Learned estimates of DFT results for known or invented materials:

Ca2MgPt3Ga4 [P-4m2, #115] by ML-r2SCAN meta-GGA (remark: probably metallic, and in good metals electrons carry most of the heat) -> lower limit of lattice thermal conductivity 0.56 W m⁻¹ K⁻¹
Lu3TiP2S2 [P3m1, #156] by ML-r2SCAN meta-GGA -> lowest free-carrier plasma energy 1.4 eV
ScMnCo [Pnma, #62] by ML-r2SCAN meta-GGA -> rms Fermi velocity ⟨v_F²⟩^(1/2) 2.4 ×10⁵ m/s
LiLaS2 [P2_1/c, #14] by ML-r2SCAN meta-GGA -> vibrational contribution to the free energy at 100 K 36 meV/atom
Ti2CP [P6_3/mmc, #194] by ML-r2SCAN meta-GGA -> B/G 1.5
Sc2Ni2Ga [Cmmm] by ML-r2SCAN meta-GGA -> C_abs/V of a small sphere in water (700–1350 nm) 5.5 μm²/μm³
Sc2Mn2In2CS6 [P1, #1] by ML-r2SCAN meta-GGA -> linear birefringence 0.14
Ti4ZnInC2 [P-6m2, #187] by ML-r2SCAN meta-GGA -> resistivity scaling figure of merit ρλ for the best axis 11 ×10⁻¹⁶ Ω m²